Approximate values from a learned model for known or invented materials (not calculations):

## Mn2 S1 Se2 in R-3m
ML-r2SCAN+rVV10 results
compressional wave velocity: 3.75 km s⁻¹

## Cu1 S7 Si1 Sm3 in P6<sub>3</sub>
ML-r²SCAN results
compressional wave velocity: 5.03 km s⁻¹

## Ge1 La4 Si1 in Cmm2
ML-r²SCAN results
compressional wave velocity: 3.53 km s⁻¹

## C1 Ga3 Pd4 Sr2 in P-4m2
ML-r²SCAN results
compressional wave velocity: 4.13 km s⁻¹